Calculated results with some random noise added

{"formula": "cubic aluminium arsenide", "case": "complex formed by an As vacancy and a Te atom occupying an As lattice site (V_As–Te_As)", "xc": "approximate DFT-HSE06", "remark": "Te_As–v_As can rearrange into a lower defect", "binding energy Eb (> 0 is attractive) for (Te_As-V_As)⁰ formed from Te_As⁺ + V_As⁻ [eV]": 0.45}
{"formula": "hafnon (hafnium(IV) silicate)", "case": "complex formed by Si on the Hf site and a F atom occupying an O lattice site (Si_Hf–F_O)", "xc": "approximate DFT-HSE06", "binding energy Eb (> 0 is attractive) for (F_O-Si_Hf)⁻ formed from F_O⁺ + Si_Hf²⁻ [eV]": 2.02}
{"formula": "GeO2", "sg": "P3121", "case": "Cu migration by the interstitial mechanism, α-quartz, charge +1", "xc": "approximate DFT-HSE06", "[0 0 1] migration barrier [eV]": 0.1}
{"formula": "4H-carborundum", "case": "C self-interstitial (C_i)", "xc": "approximate DFT-HSE06", "transition level ε(-/2-) measured from the VBM [eV]": 2.47}
{"formula": "β-trisilicon tetranitride", "case": "complex formed by a Ti atom occupying a Si lattice site and a C atom occupying a Si lattice site (Ti_Si–C_Si)", "xc": "approximate DFT-HSE06", "remark": "some electrons of C_Si–Ti_Si(-4) may be the host's own; C_Si–Ti_Si(-4) may not be converged", "binding energy Eb (> 0 is attractive) for (C_Si-Ti_Si)⁴⁻ formed from C_Si²⁻ + Ti_Si²⁻ [eV]": 0.34}
{"formula": "Al2O3", "sg": "R-3c", "case": "C migration by the vacancy mechanism, corundum, on O's site, paired with a vacancy of O, charge 0", "xc": "approximate DFT-r2SCAN", "energy barrier for three-dimensional migration [eV]": 2.79}
{"formula": "ZnTe", "sg": "F-43m", "case": "He migration by the interstitial mechanism, zinc-blende, charge 0", "xc": "approximate DFT-r2SCAN", "energy barrier for three-dimensional migration [eV]": 0.37}
{"formula": "alpha-quartz SiO2", "sg": "P3221", "case": "Ga on Si's site next to interstitial Li", "xc": "approximate DFT-HSE06", "remark": "Ga_Si–Li_i can rearrange into a lower defect", "transition level ε(+/0) measured from the VBM [eV]": 0.51}
{"formula": "cubic diamond (carbon)", "case": "complex formed by a substitutional N atom and a substitutional N atom (N_C–N_C)", "xc": "approximate DFT-HSE06", "binding energy Eb (> 0 is attractive) for (N_C-N_C)⁰ formed from N_C⁰ + N_C⁰ [eV]": 3.72}
{"formula": "monoclinic gallium sesquioxide", "case": "complex formed by a N atom occupying an O lattice site and a Be atom occupying a Ga lattice site (N_O–Be_Ga)", "xc": "approximate DFT-HSE06", "binding energy Eb (> 0 is attractive) for (Be_Ga-N_O)²⁻ formed from Be_Ga⁻ + N_O⁻ [eV]": -0.66}
{"formula": "m-hafnium(IV) oxide", "case": "complex formed by a Sc atom occupying a Hf lattice site and a N atom occupying an O lattice site (Sc_Hf–N_O)", "xc": "approximate DFT-HSE06", "binding energy Eb (> 0 is attractive) for EF at the CBM [eV]": -0.37}
{"formula": "elemental silicon-I", "case": "interstitial Mn atom (Mn_i)", "xc": "approximate DFT-HSE06", "transition level ε(+/0) measured from the VBM [eV]": 0.75}
{"formula": "LiTaO3", "sg": "R3c", "case": "S migration by the interstitial mechanism, rhombohedral, charge +2", "xc": "approximate DFT-HSE06", "energy barrier for three-dimensional migration [eV]": 0.91}
{"formula": "scandium sesquioxide", "sg": "#206", "case": "Sc-vacancy-assisted migration of Sc-site La, bixbyite, 3- charge state", "xc": "approximate DFT-r2SCAN", "energy barrier for three-dimensional migration [eV]": 2.92}
{"formula": "indium gallium zinc oxide", "sg": "#10", "case": "complex formed by an interstitial F atom and an Al atom occupying a Zn lattice site (F_i–Al_Zn), ordered alloy", "xc": "approximate DFT-HSE06", "remark": "F_i can rearrange into a lower defect", "binding energy Eb (> 0 is attractive) for neutral pair from neutral constituents [eV]": 2.48}
{"formula": "zirconium(IV) silicate", "sg": "#141", "case": "interstitial Ag diffusion, zircon-type, 1+ charge state", "xc": "approximate DFT-r2SCAN", "[0 0 1] migration barrier [eV]": 0.63}
{"formula": "cubic yttrium sesquioxide", "case": "complex formed by a Si atom occupying an Y lattice site and a F atom occupying an O lattice site (Si_Y–F_O)", "xc": "approximate DFT-HSE06", "transition level ε(2+/0) measured down from the CBM [eV]": 1.31}
{"formula": "monoclinic ZrO2", "sg": "P21/c", "case": "Ga on Zr's site next to Ge on Zr's site", "xc": "approximate DFT-HSE06", "binding energy Eb (> 0 is attractive) for (Ga_Zr-Ge_Zr)³⁻ formed from Ga_Zr⁻ + Ge_Zr²⁻ [eV]": 0.03}
{"formula": "zinc-blende indium monophosphide", "sg": "#216", "case": "complex formed by a P vacancy and a Mg atom occupying an In lattice site (V_P–Mg_In)", "xc": "approximate DFT-HSE06", "binding energy Eb (> 0 is attractive) for (Mg_In-V_P)²⁺ formed from Mg_In⁻ + V_P³⁺ [eV]": 0.94}
{"formula": "alpha-germanium", "case": "P-vacancy complex (V_Ge–P_Ge)", "xc": "approximate DFT-HSE06", "binding energy Eb (> 0 is attractive) for (P_Ge-V_Ge)³⁻ formed from P_Ge⁺ + V_Ge⁴⁻ [eV]": 0.93}
{"formula": "ordered Hf0.5Zr0.5O2", "sg": "#7", "case": "complex formed by an Y atom occupying a Zr lattice site and a N atom occupying an O lattice site (Y_Zr–N_O), ordered alloy", "xc": "approximate DFT-HSE06", "binding energy Eb (> 0 is attractive) for EF at midgap [eV]": -0.42}
{"formula": "w-aluminium nitride", "case": "complex formed by a Zr atom occupying an Al lattice site and a Be atom occupying an Al lattice site (Zr_Al–Be_Al)", "xc": "approximate DFT-HSE06", "acceptor ionization energy (0/-) [eV]": 5.03}
{"formula": "ZnS", "sg": "F-43m", "case": "H migration by the interstitial mechanism, zinc-blende, charge -1", "xc": "approximate DFT-HSE06", "energy barrier for three-dimensional migration [eV]": 1.38}
{"formula": "cadmium(II) telluride", "sg": "#216", "case": "interstitial Ar diffusion, zinc-blende, neutral charge state", "xc": "approximate DFT-r2SCAN", "energy barrier for three-dimensional migration [eV]": 1.32}
{"formula": "2H-moly disulfide", "case": "complex formed by an O atom occupying a S lattice site and a F atom occupying a S lattice site (O_S–F_S)", "xc": "approximate DFT-HSE06", "binding energy Eb (> 0 is attractive) for EF at the CBM [eV]": 0.43}
{"formula": "bixbyite diindium trioxide", "case": "complex formed by a C atom occupying an O lattice site and an Al atom occupying an In lattice site (C_O–Al_In)", "xc": "approximate DFT-HSE06", "remark": "Al_In–C_O(+6) may not be converged", "transition level ε(6+/4+) measured from the VBM [eV]": 1.11}
{"formula": "Ag", "sg": "Fm-3m", "case": "Si migration by the vacancy mechanism, fcc, on Ag's site, paired with a vacancy of Ag", "xc": "approximate DFT-r2SCAN", "energy barrier for three-dimensional migration [eV]": 0.71}
{"formula": "wurtzite zinc monoxide", "sg": "#186", "case": "complex formed by a Zn vacancy and a Cu atom occupying a Zn lattice site (V_Zn–Cu_Zn)", "xc": "approximate DFT-HSE06", "binding energy Eb (> 0 is attractive) for neutral pair from neutral constituents [eV]": -0.28}
{"formula": "zinc-blende gallium monophosphide", "sg": "#216", "case": "complex formed by a Te atom occupying a P lattice site and an O atom occupying a P lattice site (Te_P–O_P)", "xc": "approximate DFT-HSE06", "binding energy Eb (> 0 is attractive) for EF at the VBM [eV]": -0.11}
{"formula": "Cu2O", "sg": "Pn-3m", "case": "N on O's site next to N on O's site", "xc": "approximate DFT-HSE06", "binding energy Eb (> 0 is attractive) for (N_O-N_O)²⁻ formed from N_O⁻ + N_O⁻ [eV]": 0.1}
{"formula": "gallium monoarsenide", "sg": "#216", "case": "interstitial Au diffusion, zinc-blende, 1+ charge state", "xc": "approximate DFT-r2SCAN", "energy barrier for three-dimensional migration [eV]": 0.19}
{"formula": "yttrium(III) fluoride", "sg": "#62", "case": "interstitial Ge diffusion, orthorhombic, neutral charge state", "xc": "approximate DFT-HSE06", "[0 1 0] migration barrier [eV]": 0.2}